Machine-learning estimates (not simulated directly):

tetragonal Be3 In2 O6(001) [I4/mmm, tetragonal] | ML-r²SCAN | ionisation energy 6.08 eV
monoclinic Al2 At1 Cl1 F6 Ge1(001) [P2_1, monoclinic] | ML-r²SCAN | ionisation energy 6.93 eV
orthorhombic Br2 F1 Sc1(110) [Immm, orthorhombic] | ML-r2SCAN+U+rVV10 | ionisation energy 7.66 eV
orthorhombic ordered ZnI2.5Cl0.5(112) [Pmma, orthorhombic] | ML-r²SCAN | ionisation energy 6.09 eV
orthorhombic Mo7 Ru1 S16(100) [Amm2, orthorhombic] | ML-r²SCAN | ionisation energy 5.59 eV
cubic F6 K2 La1 Na1(100) [Fm-3m, cubic] | ML-r²SCAN | ionisation energy 7.13 eV
tetragonal I2 Sb2 Sn1 Zn2(110) [P-4m2, tetragonal] | ML-r2SCAN+rVV10 | ionisation energy 5.25 eV
MgAlSbAs4Se4 [P21/c], (11-1) surface | ML-r2SCAN+rVV10 | ionisation energy 5.28 eV
LiYZnHgS4 [P-3m1], (10-14) surface | ML-r2SCAN+rVV10 | ionisation energy 5.75 eV
orthorhombic Ag2 F4 Ni1(001) [Pnma, orthorhombic] | ML-r²SCAN | ionisation energy 5.94 eV
Ba3GaN3 [R-3c], (11-20) surface | ML-r²SCAN | ionisation energy 1.91 eV
hexagonal Ga1 Nb3 O9(10-10) [P6_3, hexagonal] | ML-r2SCAN+rVV10 | ionisation energy 8.00 eV
monoclinic Ba1 S2(201) [C2/m, monoclinic] | ML-r²SCAN | ionisation energy 4.61 eV
tetragonal As4 Ge1 Mg2 Sn1(110) [I-42d, tetragonal] | ML-r2SCAN+rVV10 | ionisation energy 5.40 eV
Cs2Te2S [Pnma], (101) surface | ML-r2SCAN+rVV10 | ionisation energy 3.81 eV
monoclinic Ba1 Bi1 Li1 Mo1 O6(20-1) [P2_1/m, monoclinic] | ML-r²SCAN | ionisation energy 5.62 eV
orthorhombic Mg1 Nb2 Se4(100) [Pnnm, orthorhombic] | ML-r²SCAN | ionisation energy 3.25 eV
cubic Cs2 Nd2 S1 Se3(111) [Pn-3m, cubic] | ML-r²SCAN (remark: 4f levels left out) | ionisation energy 4.09 eV
tetragonal As1 Ga4 P2 Sb1(100) [I-4, tetragonal] | ML-r²SCAN | ionisation energy 5.12 eV
Y2Se3 [R-3c], (0001) surface | ML-r2SCAN+rVV10 | ionisation energy 7.14 eV
triclinic Au3 N20 O56 Pr1(021) [P-1, triclinic] | ML-r2SCAN+rVV10 (remark: 4f levels left out) | ionisation energy 8.05 eV
monoclinic F7 Pb1 Yb1(100) [P2_1, monoclinic] | ML-r²SCAN | ionisation energy 9.27 eV
trigonal Al2 As1 Se1(0001) [P-3m1, trigonal] | ML-r²SCAN | ionisation energy 5.18 eV
trigonal Na1 Sb1 Te2(10-12) [P-3m1, trigonal] | ML-r2SCAN+rVV10 | ionisation energy 4.71 eV